{"formula": "rhombohedral YLuPd₃Br₆Cl₆", "sg": "R3̄m", "xc": "ML-DFT-r2SCAN", "predicted bandgap [eV]": 1.50}